Estimates from a network trained on simulations for real and hypothetical materials (not calculations)

With ML-r2SCAN+rVV10, we obtain for Cc Cu2GeSe3(010) on Pnnm FeSe2(010) (remark: this method failed a lab check) a work of separation W_sep of 0.93 J m⁻². Calculations on a film of tetragonal molybdenum disilicide (110) on double perovskite tricalcium tungstate (001) with ML-r2SCAN+rVV10 (remark: this method failed a lab check) yield a work of separation W_sep of 1.44 J m⁻².